Surrogate-model predictions for real and hypothetical materials (not first-principles results).

compound, space group, functional, remark, result
hexagonal Ga₃Cu₂Sr, No. 191, ML-HSE06 hybrid DFT, -, predicted energy band gap 0.00 eV
Pb(111)/rhombohedral trifluoride-type AlF₃(101̄0) interface, -, ML-r²SCAN+rVV10 with HSE06 band edges, -, Ec − EF at the interface 1.60 eV
pyrochlore Mn₂Y₂O₇, -, ML-r2SCAN meta-GGA, -, formation energy from the elements -2.95 eV per atom
TlIr5Zn2Al2As, P4/nmm, ML-r2SCAN meta-GGA, -, modulus of elasticity in shear 54 GPa
Sr2TlGaAl2S8, P-4, ML-HSE06+D3, -, predicted energy band gap 2.58 eV
(211) cubic Pt₄Ni₄La₃ surface, No. 217, ML-RPBE, -, energy of hydrogen adsorption with the revised Perdew–Burke–Ernzerhof (RPBE) functional -0.71 eV
"t-HfO₂(001) on AlN(101̄0), lattice match 2", -, ML-r²SCAN+rVV10, this method failed a lab check, W_sep 2.35 J m-2
cubic CaRhPtZr, No. 216, ML-r2SCAN meta-GGA, -, bulk modulus K 124 GPa
orthorhombic Ru₂TlCsS₄O₁₆, No. 33, ML-r2SCAN meta-GGA, -, formation energy from the elements -1.39 eV per atom
rhombohedral Cr₈Fe₃As₄P₁₄Pd₇, No. 160, ML-r2SCAN meta-GGA, -, plasma energy ħω_p 1.79 eV
"AlAs/ZnTe₀.₀₆₂₅Se₀.₉₃₇₅, coherently strained to (001)-oriented GaAs₀.₅P₀.₅", -, ML-HSE06 + SOC, this method failed a lab check, conduction band discontinuity ΔEc (positive if higher in the second layer) 0.05 eV
Cu(111)/rock salt-type LiCl(001) interface, -, ML-r²SCAN+rVV10, this method failed a lab check, W_sep 0.39 J m-2